ML estimates for possibly hypothetical materials

Calculations on the cadmium (0001)/K-ended potassium magnesium fluoride (001) interface with ML-r2SCAN+rVV10 with HSE06 band edges yield an n-type Schottky barrier height of 4.78 eV. Calculations on La on Ba's site in Ba3V2O8 in R-3m (in the growth that favours it most) with ML-r2SCAN with HSE06 band edges (remark: further charges may be stable) yield a midgap formation energy of -0.87 eV. Calculations on glassy Si$_{0.67}$Y$_{0.33}$O$_{1.2}$N$_{0.42}$ with an ML model of a learned potential yield a mass density (ρ) of 3.53 g cm⁻³. Calculations on HgGeN$_2$ in Pna2$_1$ with ML-HSE06 yield a formation energy per atom of 0.26 eV per atom. Calculations on Ta(110) on La-ended La2SiO5(010) (X1 oxyorthosilicate structure) with ML-r2SCAN+rVV10 with HSE06 band edges yield an n-type Schottky barrier height of 1.79 eV. Calculations on Y$_{15}$In$_3$Sn$_6$N$_{26}$ in R$\bar{3}$m with ML-r2SCAN+rVV10 yield an effective mass of a hole (m*$_h$) of 1.10 m0. Calculations on Sc$_5$SiTe$_4$ in I$\bar{4}$2m with ML-r2SCAN+rVV10 yield a modulus of rigidity (G) of 39.3 GPa. With ML-r²SCAN, we obtain for Y$_3$CuSi$_3$ in C2/m a bulk modulus B$_0$ of 95 GPa. Calculations on RhB3O6 in C2 (at 300 K) with ML-r²SCAN yield an isotopically pure lattice thermal conductivity of 15.3 W m⁻¹ K⁻¹. With ML-r²SCAN, we obtain for the (110) surface of HfSn2O6 in I4/mmm (from the bulk band edges) an ionization energy of 7.96 eV. Calculations on a vacancy on the Ag sublattice in La$_3$Tm$_{10}$Ag$_3$Se$_6$S$_{19}$ in P2$_1$2$_1$2$_1$ with ML-HSE06 (remark: further charges may be stable; 4f levels left out) yield a charge-state transition level (0/1-) referenced to the VBM of 0.12 eV. Calculations on AcMgH$_5$ in Cmcm with ML-r²SCAN yield an estimated bandgap energy of 2.37 eV. Calculations on CaLa$_2$Sn$_9$ in Immm with ML-r²SCAN yield a formation energy per atom of -0.46 eV per atom. Calculations on Al$_5$TlBi$_2$O$_{12}$ in Ia$\bar{3}$d with ML-r²SCAN yield an optical permittivity ε$_{opt}$ of 4.50. Calculations on the (101) surface of BiZr2O2 in I4/mmm with ML-r²SCAN yield an electron work function of 3.78 eV. With ML-HSE06, we obtain for KBaAlP2 in C2/m an estimated bandgap energy of 1.59 eV. Calculations on amorphous Sn0.7Ta0.3O2.15 on InP with ML-r2SCAN with hybrid band edges (remark: a learned potential made the glass; this method failed a lab check) yield a conduction-edge offset (Sn$_{0.7}$Ta$_{0.3}$O$_{2.15}$ minus InP) of 0.37 eV. With ML-r2SCAN+rVV10 with HSE06 band edges, we obtain for Mo-site Tm in molybdenum sulfoselenide (MoSeS) in P$\bar{3}$m1 (remark: further charges may be stable; 4f levels left out) a charge-state transition level (0/1-) referenced to the VBM of 0.17 eV. Calculations on Nd$_3$NbO$_7$ in Cm with ML-r²SCAN yield an effective mass of a hole (m*$_h$) of 2.90 m0. Calculations on sodium hexafluorostannate(IV) (Na$_2$SnF$_6$) in P4$_2$/mnm (at a temperature of 300 K) with ML-r²SCAN yield an isotopically pure lattice thermal conductivity of 2.07 W m⁻¹ K⁻¹. With ML-r2SCAN with HSE06's shift, we obtain for glassy PbO-HfO$_2$ (molar ratio 56:44) (remark: a learned potential made the glass; this method failed a lab check) an estimated Tauc gap energy E$_T$ of 3.05 eV. Calculations on the (10-13) surface of CaPt3Ga2 in P63/mmc with ML-r²SCAN yield an electron work function of 3.98 eV. With ML-r2SCAN with HSE06 band edges, we obtain for Ta on Ge's site in GeO2 in P42/mnm (remark: further charges may be stable) a charge-state transition level (1+/0) referenced to the VBM of 3.63 eV. Calculations on the tantalum (110)/corundum-structured indium oxide (01$\bar{1}$2) interface with ML-r2SCAN+rVV10 with HSE06 band edges yield an n-type Schottky barrier height of -0.66 eV.